Estimates for ideal, clean interfaces

formula	method	remark	result
Pb(001) on YSi(010) (CrB structure)	surrogate r2SCAN+rVV10	this method has passed no lab check, and failed one on pairs that react	interface separation energy 1.3 J/m^2
Pb(111) on NbB(111) (CrB structure)	surrogate r2SCAN+rVV10	this method has passed no lab check, and failed one on pairs that react	interface separation energy 1.9 J/m^2
Tc (0001) on top of LaPb3 (111)	surrogate r2SCAN+rVV10	-	work of separation per unit area 2.5 J/m^2
Ni3Se2 (10-11) on top of Ba2ZnN2 (001)	surrogate r2SCAN+rVV10	this method failed a lab check: work of separation	work of separation per unit area 0.9 J/m^2